Surrogate-model predictions

3C-SiC, Sr_Si-V_Si pair carrying total charge -2 | estimated r2SCAN | activation energy for migration 4.08 eV